Machine-learning estimates, not calculations

formula	theory	remark	work of separation [J m⁻²]
ZrSi (210)–Mo (110) interface	ML-predicted r²SCAN+rVV10	this method has passed no lab check, and failed one on pairs that react	4.3
orthorhombic HfGeTe4 (010) covered by cubic RbBr (110)	ML-predicted r²SCAN+rVV10	-	0.18
orthorhombic Ba2PdF6 (100) covered by tetragonal WB (112)	ML-predicted r²SCAN+rVV10	this method failed a lab check: work of separation	1.64
Fd-3m SrPd2(110) on P-43m Cu3TaSe4(100)	ML-predicted r²SCAN+rVV10	this method failed a lab check: work of separation	1.6
cubic PbTe (100) covered by monoclinic Y2GeO5 (10-1)	ML-predicted r²SCAN+rVV10	-	0.77
Pm-3n V3Sb(110) on P4132 Mo3Al2C(110)	ML-predicted r²SCAN+rVV10	-	5.74
rhombohedral BaSiF6 (11-20) covered by tetragonal CuAl2 (110)	ML-predicted r²SCAN+rVV10	this method failed a lab check: work of separation	0.45
orthorhombic Sb2Se3 (101) covered by orthorhombic NiGe (101)	ML-predicted r²SCAN+rVV10	this method failed a lab check: work of separation	1.2